Values estimated by a neural network for real and hypothetical materials (not first-principles results)

tetragonal Zr3Si (I4/mmm)
functional: ML-r²SCAN
resistivity–mean free path product along the worst axis: 14 ×10⁻¹⁶ Ω m²

rhombohedral LaSc (R-3m)
functional: ML-r²SCAN
resistivity–mean free path product along the worst axis: 23 ×10⁻¹⁶ Ω m²

Co7Pd (P-6m2)
functional: ML-r²SCAN
resistivity–mean free path product along the worst axis: 9 ×10⁻¹⁶ Ω m²

monoclinic Sc5Au11 (P2/m)
functional: ML-r²SCAN
resistivity–mean free path product along the worst axis: 26 ×10⁻¹⁶ Ω m²

trigonal HgSc2B3 (P-3m1)
functional: ML-r²SCAN
resistivity–mean free path product along the worst axis: 27 ×10⁻¹⁶ Ω m²

orthorhombic Ru4Ni3 (Immm)
functional: ML-r²SCAN
resistivity–mean free path product along the worst axis: 12 ×10⁻¹⁶ Ω m²

orthorhombic RhMgSr (Pnma)
functional: ML-r²SCAN
resistivity–mean free path product along the worst axis: 27 ×10⁻¹⁶ Ω m²

orthorhombic RhYSi2 (Cmcm)
functional: ML-r²SCAN
resistivity–mean free path product along the worst axis: 33 ×10⁻¹⁶ Ω m²

tetragonal Al2InIr2 (P4/mbm)
functional: ML-r²SCAN
resistivity–mean free path product along the worst axis: 18 ×10⁻¹⁶ Ω m²

monoclinic Au3ZnBa4 (Pm)
functional: ML-r²SCAN
resistivity–mean free path product along the worst axis: 39 ×10⁻¹⁶ Ω m²

La4InNTe (Cmcm)
functional: ML-r²SCAN+rVV10
resistivity–mean free path product along the worst axis: 45 ×10⁻¹⁶ Ω m²

orthorhombic Al4Au2Mg5 (Pbam)
functional: ML-r²SCAN
resistivity–mean free path product along the worst axis: 21 ×10⁻¹⁶ Ω m²

tetragonal Ga8CoSr2 (P4/mmm)
functional: ML-r²SCAN
resistivity–mean free path product along the worst axis: 33 ×10⁻¹⁶ Ω m²

orthorhombic GaAl2Mg6 (Immm)
functional: ML-r²SCAN
resistivity–mean free path product along the worst axis: 17 ×10⁻¹⁶ Ω m²

tetragonal NiCu3Te4 (I-42m)
functional: ML-r²SCAN+rVV10
resistivity–mean free path product along the worst axis: 17 ×10⁻¹⁶ Ω m²

orthorhombic BiGa2Pt9 (Pca21)
functional: ML-r²SCAN
resistivity–mean free path product along the worst axis: 35 ×10⁻¹⁶ Ω m²

Y8RhIn3 (I41/amd)
functional: ML-r²SCAN
resistivity–mean free path product along the worst axis: 108 ×10⁻¹⁶ Ω m²

rhombohedral Co13Fe4Ca2 (R3m)
functional: ML-r²SCAN
resistivity–mean free path product along the worst axis: 17 ×10⁻¹⁶ Ω m²

TiCrIr2B2 (R3m)
functional: ML-r²SCAN
resistivity–mean free path product along the worst axis: 43 ×10⁻¹⁶ Ω m²

tetragonal Ga3Pt4Ca2Ge (I4/mmm)
functional: ML-r²SCAN
resistivity–mean free path product along the worst axis: 30 ×10⁻¹⁶ Ω m²

rhombohedral V2ZnGeAu2 (R-3m)
functional: ML-r²SCAN
resistivity–mean free path product along the worst axis: 41 ×10⁻¹⁶ Ω m²

monoclinic AgRh6Co (C2/m)
functional: ML-r²SCAN
resistivity–mean free path product along the worst axis: 14 ×10⁻¹⁶ Ω m²

orthorhombic GeNbS3 (Pnma)
functional: ML-r²SCAN+rVV10
resistivity–mean free path product along the worst axis: 302 ×10⁻¹⁶ Ω m²

orthorhombic Ga3Ge5 (Cmmm)
functional: ML-r²SCAN
resistivity–mean free path product along the worst axis: 14 ×10⁻¹⁶ Ω m²